Surrogate-model predictions for possibly hypothetical materials (not first-principles results).

Crystal; Space group; Method; Zero point energy [meV/atom]
Mg₂La₂Se₂Te₃; No. 164; ML-r2SCAN+rVV10; 23
Ca5Ta3Ti2P5N6; P63mc; ML-DFT (r2SCAN); 56